Estimated by a model fitted to DFT

Within ML-r2SCAN+rVV10, Pm-3m NbO(100) on P42/mnm SnO2(100) (remark: this method failed a lab check: work of separation) is found to have an ideal work of separation (W_sep) of 3.7 J/m^2. TiAl(101) on KTaO3(110) (cubic perovskite structure) was studied in ML-r2SCAN+rVV10 (remark: this method failed a lab check: a work of adhesion's change between two substrates), where its separation work equals 1.6 J/m^2. Within ML-r2SCAN+rVV10, P42/mnm TaO2(100) on Pnma BaBr2(001) (remark: this method failed a lab check: work of separation) is found to have an ideal work of separation (W_sep) of 0.6 J/m^2. the Al(111)/K3Bi(10-10) interface was studied in ML-r2SCAN+rVV10 (remark: this method failed a lab check: work of separation), where its ideal work of separation (W_sep) equals 0.5 J/m^2. the V(110)/Lu2Ti2O7(110) interface was studied in ML-r2SCAN+rVV10 (remark: this method failed a lab check: work of separation), where its ideal work of separation (W_sep) equals 1.9 J/m^2. Within ML-r2SCAN+rVV10, Cu(001) on LaScO3(001) (orthorhombic perovskite structure) (remark: this method failed a lab check: a work of adhesion's change between two substrates) is found to have a separation work of 1.3 J/m^2. Ag(111) on RuSi(110) (caesium chloride structure) was studied in ML-r2SCAN+rVV10 (remark: this method has passed no lab check, and failed one on pairs that react), where its separation work equals 2.3 J/m^2. the Y2MoO6(010)/rhombohedral Ga2O3(01-12) interface was studied in ML-r2SCAN+rVV10, where its ideal work of separation (W_sep) equals 2 J/m^2. Within ML-r2SCAN+rVV10, R-3c Al6Ge5(10-11) on Pbcm CaNb2O4(010) is found to have an ideal work of separation (W_sep) of 1.2 J/m^2. Within ML-r2SCAN+rVV10, the Hf2Si(001)/ScPd3(100) interface is found to have an ideal work of separation (W_sep) of 4.8 J/m^2. the ZrB12(111)/CaSnF6(01-12) interface was studied in ML-r2SCAN+rVV10 (remark: this method failed a lab check: work of separation), where its ideal work of separation (W_sep) equals 0.6 J/m^2. the Sc2C(01-11)/YF3(010) interface was studied in ML-r2SCAN+rVV10 (remark: this method failed a lab check: work of separation), where its ideal work of separation (W_sep) equals 0.8 J/m^2. Pmmn Ag3Sn(021) on Fm-3m Th(111) was studied in ML-r2SCAN+rVV10, where its ideal work of separation (W_sep) equals 2.3 J/m^2. Within ML-r2SCAN+rVV10, the Zr3Te(110)/Cu3Sn(021) interface is found to have an ideal work of separation (W_sep) of 3.3 J/m^2. Within ML-r2SCAN+rVV10, V-ended cubic perovskite-structured SrVO3(001) with a Bi(0001) overlayer (remark: this method has passed no lab check, and failed one on pairs that react) is found to have a separation work of 0.6 J/m^2. Within ML-r2SCAN+rVV10, Pm-3n W(100) on P4/nmm ZrSiSe(001) is found to have an ideal work of separation (W_sep) of 2.2 J/m^2. the Mo(100)/Cu2HgSiSe4(010) interface was studied in ML-r2SCAN+rVV10 (remark: this method failed a lab check: work of separation), where its ideal work of separation (W_sep) equals 2.9 J/m^2. the Nb(110)/ZrGe2(010) interface was studied in ML-r2SCAN+rVV10, where its ideal work of separation (W_sep) equals 4.5 J/m^2. Within ML-r2SCAN+rVV10, Ta-ended ε-Fe2N-structured Ta2N(10−11) with a Zr(0001) overlayer (remark: this method has passed no lab check, and failed one on pairs that react) is found to have a separation work of 4.5 J/m^2. the VNi3(101)/NbSi2(10-10) interface was studied in ML-r2SCAN+rVV10, where its ideal work of separation (W_sep) equals 5 J/m^2. Within ML-r2SCAN+rVV10, the CuTe(001)/ScGe(001) interface is found to have an ideal work of separation (W_sep) of 0.8 J/m^2. the CoPt(100)/Cu2GeSe3(010) interface was studied in ML-r2SCAN+rVV10 (remark: this method failed a lab check: work of separation), where its ideal work of separation (W_sep) equals 2.2 J/m^2. the BaB2Se6(001)/ScF3(110) interface was studied in ML-r2SCAN+rVV10, where its ideal work of separation (W_sep) equals 0.5 J/m^2. Cmcm ScGe2(021) on Pm-3m TiRu(111) was studied in ML-r2SCAN+rVV10, where its ideal work of separation (W_sep) equals 4.1 J/m^2.